At the ML-HSE06 + SOC level, the In0.125Al0.5625Ga0.3125As/In0.1875Al0.25Ga0.5625As heterojunction, pseudomorphic on GaAs(001) (remark: this method failed a lab check) shows a barrier height for electrons going from In0.125Al0.5625Ga0.3125As to In0.1875Al0.25Ga0.5625As of -0.25 eV.